Machine-learning estimates, not calculations

At the estimated DFT-HSE06 level, a Lu–Ta defect pair (Lu(Hf)–Ta(Hf)) in HfO₂ (Pca2₁, no. 29) (remark: shallow levels aren't counted) shows an E(2-/1-) - E_VBM of 5.35 eV.
At the estimated DFT-HSE06 level, F on Te's site next to Mg on Cd's site in zinc-blende CdTe (F-43m) (remark: shallow levels aren't counted) shows an E(1-/1+) - E_VBM of 1.45 eV.
According to estimated DFT-HSE06, a Cd–Na defect pair (Cd(Ga)–Naᵢ) in wurtzite GaN (P6₃mc, no. 186) (remark: shallow levels aren't counted) has an E(0/1+) - E_VBM of 0.04 eV.
At the ML-estimated DFT-HSE06 level, a F–Mn defect pair (F(O)–Mn(Zn)) in wurtzite OZn (remark: shallow levels aren't counted) shows an E(1+/2+) - E_VBM of 0.29 eV.
At the ML-predicted DFT-HSE06 level, P on Si's site next to Sb on C's site in 4H-SiC (P63mc) (remark: shallow levels aren't counted) shows an E(0/2+) - E_VBM of 2.64 eV.
At the surrogate DFT-HSE06 level, a K–vacancy defect pair (K(Zr)–V(O)) in baddeleyite (O₂Zr) (remark: shallow levels aren't counted) shows an E(3-/2-) - E_VBM of 5.14 eV.
According to ML-estimated DFT-HSE06, a Sn–C defect pair (Sn(Ti)–Cᵢ) in anatase O₂Ti (I4₁/amd, no. 141) (remark: shallow levels aren't counted) has an E(2+/4+) - E_VBM of 2.88 eV.
According to ML-DFT-HSE06, the Li–vacancy pair (Li(C)–V(C)) in diamond (C) (remark: shallow levels aren't counted) has an E(1-/0) - E_VBM of 1.53 eV.
At the ML-predicted DFT-HSE06 level, a C–In defect pair (C(O)–In(Al)) in α-Al₂O₃ (remark: shallow levels aren't counted) shows an E(3+/4+) - E_VBM of 1.57 eV.
At the ML-estimated DFT-HSE06 level, a Re–Ga defect pair (Re(Ga)–Gaᵢ) in beta-Ga₂O₃ (remark: shallow levels aren't counted) shows an E(1+/3+) - E_VBM of 3.45 eV.
According to ML-DFT-HSE06, an As–Ni defect pair (As(Ca)–Niᵢ) in cubic CaF₂ (remark: shallow levels aren't counted) has an E(3+/4+) - E_VBM of 1.59 eV.
At the ML-estimated DFT-HSE06 level, Fe on Si's site next to a vacancy of O in alpha-quartz SiO2 (P3221) (remark: shallow levels aren't counted) shows an E(1+/2+) - E_VBM of 0.07 eV.
At the ML-predicted DFT-HSE06 level, a C–Re defect pair (C(W)–Re(W)) in 2H-Se₂W (remark: shallow levels aren't counted) shows an E(0/1+) - E_VBM of 0.11 eV.
According to ML-predicted DFT-HSE06, a Mg–W defect pair (Mg(Zn)–W(Zn)) in GaInO₄Zn (P2/m, no. 10) (ordered alloy) (remark: shallow levels aren't counted) has an E(1+/2+) - E_VBM of 2.7 eV.
According to ML-predicted DFT-HSE06, an Ag–Li defect pair (Ag(Si)–Liᵢ) in Si-I (remark: shallow levels aren't counted) has an E(0/1+) - E_VBM of 0.36 eV.
At the ML-DFT-HSE06 level, a N–Cr defect pair (N(Ge)–Crᵢ) in zinc-blende Si₀.₅Ge₀.₅ (F4̄3m, no. 216) (ordered alloy) (remark: shallow levels aren't counted) shows an E(0/1+) - E_VBM of 0.57 eV.
According to ML-estimated DFT-HSE06, a P–Pt defect pair (P(Ge)–Pt(Ge)) in α-Ge (remark: shallow levels aren't counted) has an E(1-/0) - E_VBM of 0.45 eV.
According to surrogate DFT-HSE06, B on Si's site next to Ba on Hf's site in HfSiO4 (I41/amd) (remark: shallow levels aren't counted) has an E(3-/2-) - E_VBM of 2.61 eV.
At the surrogate DFT-HSE06 level, a Ge–K defect pair (Ge(Zn)–Kᵢ) in cubic SZn (remark: shallow levels aren't counted) shows an E(1+/3+) - E_VBM of 1.19 eV.
According to surrogate DFT-HSE06, a S–Mn defect pair (S(O)–Mnᵢ) in hexagonal La₂O₃ (P3̄m1, no. 164) (remark: shallow levels aren't counted) has an E(7+/8+) - E_VBM of 0.74 eV.
According to ML-predicted DFT-HSE06, C on O's site next to interstitial F in cubic Sc2O3 (Ia-3) (remark: shallow levels aren't counted) has an E(1+/3+) - E_VBM of 3.01 eV.
According to surrogate DFT-HSE06, a Ti–Li defect pair (Ti(Mg)–Liᵢ) in rock-salt MgO (remark: shallow levels aren't counted) has an E(2+/3+) - E_VBM of 2.64 eV.
At the surrogate DFT-HSE06 level, a vacancy of P next to interstitial Mn in zinc-blende InP (F-43m) (remark: shallow levels aren't counted) shows an E(1+/2+) - E_VBM of 0.52 eV.
According to ML-DFT-HSE06, Fe on In's site next to interstitial Cr in bixbyite In2O3 (Ia-3) (remark: shallow levels aren't counted) has an E(1+/2+) - E_VBM of 1.82 eV.
According to ML-estimated DFT-HSE06, a Mg–F defect pair (Mg(Ge)–Fᵢ) in quartz-type GeO₂ (remark: shallow levels aren't counted) has an E(2-/1-) - E_VBM of 3.43 eV.
According to surrogate DFT-HSE06, a Ga–Li defect pair (Ga(O)–Li(Si)) in sinoite (N₂OSi₂) (remark: shallow levels aren't counted) has an E(3-/2-) - E_VBM of 5.46 eV.
At the surrogate DFT-HSE06 level, a B–Mn defect pair (B(N)–Mnᵢ) in h-BN (P6₃/mmc, no. 194) (remark: shallow levels aren't counted) shows an E(1+/2+) - E_VBM of 0.65 eV.
At the ML-predicted DFT-HSE06 level, an Al–Hf defect pair (Al(Sr)–Hf(Sr)) in tetragonal O₃SrTi (remark: shallow levels aren't counted) shows an E(0/1+) - E_VBM of 3.38 eV.
At the ML-DFT-HSE06 level, an Al–Na defect pair (Al(Sn)–Na(Sn)) in tetragonal rutile O₂Sn (remark: shallow levels aren't counted) shows an E(4-/3-) - E_VBM of 2.56 eV.
At the ML-DFT-HSE06 level, a Cd–Ga defect pair (Cd(Cu)–Ga(Cu)) in cuprite Cu₂O (remark: shallow levels aren't counted) shows an E(0/1+) - E_VBM of 1.56 eV.
At the ML-predicted DFT-HSE06 level, an Al–Sn defect pair (Al(Y)–Sn(Y)) in cubic O₃Y₂ (Ia3̄, no. 206) (remark: shallow levels aren't counted) shows an E(1+/2+) - E_VBM of 0.76 eV.
At the surrogate DFT-HSE06 level, a Cl–Mg defect pair (Cl(S)–Mg(Mo)) in 2H-MoS₂ (P6₃/mmc, no. 194) (remark: shallow levels aren't counted) shows an E(2-/1-) - E_VBM of 0.9 eV.